ML-hybrid DFT (HSE06) predicts that Ga2O3F [#74] has an estimated least direct gap of 3.1 eV.

ML-DFT (r2SCAN) predicts that CaPt2GaAl [#119] has an interband ε2 (0.5 eV) of 62.

ML-r²SCAN+U shifted to the HSE06 gap gives Sr5Nd8Mn4O21 [#87] a refractive index at 589 nm of 2.0.

ML-r²SCAN+U gives PuVGa2F12 [P21] a vibrational free energy (50 K) of 52 meV/atom.

ML-DFT (r2SCAN) predicts that LaPtAuSn [#216] has a formation energy with spin-orbit coupling of -0.8 eV/atom.

ML-r²SCAN+rVV10 predicts that the cubic ZrN(100)/pyrite-type PdSb2(100) interface has a contact potential of -2.5 eV.

ML-DFT (r2SCAN) gives La2Cu3Ga [Pmm2] a volume of 21 Å³/atom.

ML-r²SCAN+U gives Sr2MgSn2Mo2O10 [P1] a vibrational free energy (200 K) of 49 meV/atom.